Predictions of a model fitted to DFT for real and hypothetical materials (not simulated directly).

When amorphous As63Al37 oxide is calculated with ML-r2SCAN+rVV10 (remark: a learned potential made the glass), the formation energy is -2.11 eV per atom.
We ran ML-r2SCAN+rVV10 on amorphous silicon boron phosphorus oxide (Si$_{0.52}$B$_{0.31}$P$_{0.17}$O$_{1.93}$) (remark: a learned potential made the glass) and found that its formation energy is -2.71 eV per atom.